Rough figures, taken from calculations and perturbed at random.

For In0.1875Al0.1875Ga0.625P/GaAs0.5P0.5 on GaP(001), the approximate HSE06 with spin–orbit coupling electron barrier from the first layer into the second is about -0.1 eV.
The approximate r2SCAN+rVV10 with HSE06 band edges number for the hole barrier from the lower sheet into the upper of a bilayer with BiOBr on top of WSi2N4 (remark: this method failed a lab check: barrier for holes) is 2.0 eV.
The table lists the approximate HSE06 segregation energy (from the interior of Ge) for P_Ge or P_Si at the Ge/Si(111) interface (1.95·10¹⁴ at./cm²) as -0.3 eV.
The approximate r²SCAN prediction for the metastable transition level above valence band (0/-1) of Zr on In's site next to interstitial O in bixbyite In2O3 (Ia-3) is 1.0 eV.
Note on Fm-3m CaF2(111) on R-3m Sb2Te3(0001): valence offset (film less substrate) with approximate r2SCAN+rVV10 with HSE06 band edges is about -5.42 eV.
Approximate HSE06 puts the metastable transition level below conduction band (-2/-3) for Sn on Hf's site next to interstitial H in monoclinic HfO2 (P21/c) at about 1.37 eV.
The segregation energy (from the interior of Si0.75Ge0.25) obtained with approximate r²SCAN for aluminum occupying germanium or silicon sites at the interface of silicon grown on (001)-oriented Si0.75Ge0.25 (0.83·10¹⁴ at./cm²) (remark: the alloy is an ordered stand-in) is about 0.0 eV.
For a bilayer with LaOI on top of ZrSeS, the approximate r2SCAN+rVV10 with HSE06 band edges electron barrier from the lower sheet into the upper is about 2.01 eV.
As for the Ge/Si0.25Ge0.75(001) heterojunction with an interfacial Ge or Si atom replaced by C (1.59·10¹⁴ at./cm²) (remark: the alloy is an ordered stand-in), the shift of the band offsets (Ge less Si0.25Ge0.75) with approximate r²SCAN comes out at 0.0 eV.
With approximate r2SCAN+rVV10 with HSE06 band edges, the electron barrier from the lower sheet into the upper for GeSe on SnSe2 (remark: unreliable, as it has next to no gap) is about 1.46 eV.
The entry for the junction between HgCdSe (Hg content 18.75%) and MgSTe (Te content 68.75%) grown on Hg0.1875Cd0.8125Se(001) records the approximate HSE06 with spin–orbit coupling electron barrier from the first layer into the second as about 1.8 eV.
In approximate r2SCAN+rVV10 with HSE06 band edges, the conduction offset (film less substrate) associated with the BaO(100)/Ba3GeO(010) interface is 0.0 eV.
According to approximate HSE06, the binding energy (positive if they attract) (Fermi level at the conduction band's bottom) for Y_Ti–H_i in anatase (TiO2) equals 0.31 eV.
Within approximate HSE06, the top of the highest hop in which the guest moves for diffusion of the S_As-V_As complex in ordered zinc-blende In0.5Ga0.5As (q=+2) (remark: The search reached its limit of time before it had tried every likely hop, so a lower path is likelier than usual; The guest and the vacancy have formal charges of one sign, so they may repel, and be kept together only by the definition) comes to about 1.6 eV.
For Be_Al–Hf_Al in AlN, the binding energy (positive if they attract) (Be_Al(-1) + Hf_Al(0) → Be_Al–Hf_Al(-1)) expected from approximate r²SCAN is about 0.42 eV.
This section concerns La in Ni at 900 K, whose segregation energy at the deepest site in approximate r²SCAN is -2.41 eV.
Estimated segregation energy (from the interior of In0.25Ga0.75As) for the In0.25Ga0.75As/GaAs(001) heterojunction with an interfacial Se_As defect (1.56·10¹⁴ at./cm²) (approximate r²SCAN): 0.0 eV.
